formula & symmetry & theory & remark & result \\
\hline
monoclinic V$_3$CrAl intermetallic & C2/m & ML-r²SCAN & - & Drude plasma energy ħΩ_p 2.14 eV \\
a-ZnO-WO$_3$-Ga$_2$O$_3$-MgO (molar ratio 69.1:22.7:3.1:5.2) & - & ML-r2SCAN+rVV10 & a learned potential made the glass & energy of formation -1.89 eV/atom \\